# Predictions of a model fitted to DFT for known or invented materials (not first-principles results)

ML-hybrid DFT (HSE06) gives thallium arsenic selenide (P6$_{3}$/m) an estimated energy band gap of 1.0 eV.

ML-hybrid DFT (HSE06) predicts that AgNdOSe (P4/nmm) (remark: 4f levels left out) has an estimated energy band gap of 2.1 eV.